Learned estimates of DFT results

According to an ML model of a dielectric-dependent hybrid + spin-orbit coupling, β-Al1.25Ga0.75O3/β-Al0.5Ga1.5O3 on β-AlIn0.5Ga0.5O3(001) (remark: this method failed a lab check) has an electron barrier from the first layer into the second of -0.71 eV.

According to an ML model of a dielectric-dependent hybrid + spin-orbit coupling, β-Al0.75Ga1.25O3/β-Al0.75In0.25GaO3 on β-AlIn0.25Ga0.75O3(001) (remark: this method failed a lab check) has an electron barrier from the first layer into the second of -0.22 eV.

At the ML model of a dielectric-dependent hybrid + spin-orbit coupling level, a KSbO3/KTaO3 heterostructure on a (001) NdScO3 substrate (remark: this method failed a lab check) shows an electron barrier from the first layer into the second of 2.50 eV.

According to an ML model of a dielectric-dependent hybrid + spin-orbit coupling, LaGa0.75Sc0.25O3/SrSnO3 on KTaO3(001) (remark: this method failed a lab check) has an electron barrier from the first layer into the second of -2.55 eV.

At the ML model of a dielectric-dependent hybrid + spin-orbit coupling level, β-In0.25Ga1.75O3/β-Al1.25In0.25Ga0.5O3 on β-Ga2O3(−201) (remark: this method failed a lab check) shows an electron barrier from the first layer into the second of 0.80 eV.

According to an ML model of a dielectric-dependent hybrid + spin-orbit coupling, a β-(In0.125Ga0.875)2O3/β-Al1.25In0.5Ga0.25O3 heterostructure on a (010) β-Al1.5In0.25Ga0.25O3 substrate (remark: this method failed a lab check) has an electron barrier from the first layer into the second of 0.64 eV.

At the ML model of a dielectric-dependent hybrid + spin-orbit coupling level, Ba0.5Pb0.5Ti0.5Ge0.5O3/Ba0.5Pb0.5HfO3 on SrZr0.75Sn0.25O3(001) (remark: this method failed a lab check) shows an electron barrier from the first layer into the second of 0.74 eV.

According to an ML model of a dielectric-dependent hybrid + spin-orbit coupling, BiScO3/BaHf0.75Sn0.25O3 on KTaO3(001) (remark: this method failed a lab check) has an electron barrier from the first layer into the second of 1.52 eV.

According to an ML model of a dielectric-dependent hybrid + spin-orbit coupling, a Sr0.5Ca0.5SnO3/La0.5Y0.5Ga0.5Sc0.5O3 heterostructure on a (001) KTaO3 substrate (remark: this method failed a lab check) has an electron barrier from the first layer into the second of 2.62 eV.

At the ML model of a dielectric-dependent hybrid + spin-orbit coupling level, a LaAl0.5Sc0.5O3/LaScO3 heterostructure on a (001) NdScO3 substrate (remark: this method failed a lab check) shows an electron barrier from the first layer into the second of -0.07 eV.

According to an ML model of a dielectric-dependent hybrid + spin-orbit coupling, a β-Ga2O3/β-AlGaO3 heterostructure on a (010) β-In0.25Ga1.75O3 substrate (remark: this method failed a lab check) has an electron barrier from the first layer into the second of 1.02 eV.

At the ML model of a dielectric-dependent hybrid + spin-orbit coupling level, an AgTa0.25Nb0.75O3/Ba0.5Ca0.5Sn0.25Ge0.75O3 heterostructure on a (001) La0.5Y0.5Al0.5Sc0.5O3 substrate (remark: this method failed a lab check) shows an electron barrier from the first layer into the second of -0.33 eV.

At the ML model of a dielectric-dependent hybrid + spin-orbit coupling level, a SrZrO3/BaSnO3 heterostructure on a (001) LaIn0.25Y0.75O3 substrate (remark: this method failed a lab check) shows an electron barrier from the first layer into the second of -2.92 eV.

According to an ML model of a dielectric-dependent hybrid + spin-orbit coupling, a β-AlGaO3/β-(Al0.375Ga0.625)2O3 heterostructure on a (010) β-Al0.5In0.25Ga1.25O3 substrate (remark: this method failed a lab check) has an electron barrier from the first layer into the second of -0.31 eV.

At the ML model of a dielectric-dependent hybrid + spin-orbit coupling level, Ba0.5Pb0.5SnO3/SrHf0.5Sn0.5O3 on Ba0.5Sr0.5Hf0.25Sn0.75O3(001) (remark: this method failed a lab check) shows an electron barrier from the first layer into the second of 3.14 eV.

According to an ML model of a dielectric-dependent hybrid + spin-orbit coupling, a β-AlGaO3/β-Al0.5In0.5GaO3 heterostructure on a (−201) β-Ga2O3 substrate (remark: this method failed a lab check) has an electron barrier from the first layer into the second of -0.74 eV.

At the ML model of a dielectric-dependent hybrid + spin-orbit coupling level, PbHfO3/Sr0.5Pb0.5HfO3 on BaHf0.75Sn0.25O3(001) (remark: this method failed a lab check) shows an electron barrier from the first layer into the second of 0.92 eV.

According to an ML model of a dielectric-dependent hybrid + spin-orbit coupling, a Sr0.5Ca0.5ZrO3/LaScO3 heterostructure on a (001) GdScO3 substrate (remark: this method failed a lab check) has an electron barrier from the first layer into the second of 0.80 eV.

According to an ML model of a dielectric-dependent hybrid + spin-orbit coupling, a LaLuO3/Ba0.5Sr0.5ZrO3 heterostructure on a (001) BaSnO3 substrate (remark: this method failed a lab check) has an electron barrier from the first layer into the second of -1.82 eV.

According to an ML model of a dielectric-dependent hybrid + spin-orbit coupling, a SrTiO3/La0.5Y0.5LuO3 heterostructure on a (001) SrZr0.75Sn0.25O3 substrate (remark: this method failed a lab check) has an electron barrier from the first layer into the second of 3.27 eV.

At the ML model of a dielectric-dependent hybrid + spin-orbit coupling level, BaHf0.75Ti0.25O3/BaSnO3 on SrTiO3(001) (remark: this method failed a lab check) shows an electron barrier from the first layer into the second of -1.23 eV.

According to an ML model of a dielectric-dependent hybrid + spin-orbit coupling, a BaTiO3/PbHfO3 heterostructure on a (001) BiScO3 substrate (remark: this method failed a lab check) has an electron barrier from the first layer into the second of 0.64 eV.

At the ML model of a dielectric-dependent hybrid + spin-orbit coupling level, a LaAlO3/K0.5Ag0.5Ta0.75Nb0.25O3 heterostructure on a (001) KTaO3 substrate (remark: this method failed a lab check) shows an electron barrier from the first layer into the second of -1.74 eV.

According to an ML model of a dielectric-dependent hybrid + spin-orbit coupling, BiSc0.5In0.5O3/Ca0.5Pb0.5Hf0.75Ti0.25O3 on SrTiO3(001) (remark: this method failed a lab check) has an electron barrier from the first layer into the second of -0.05 eV.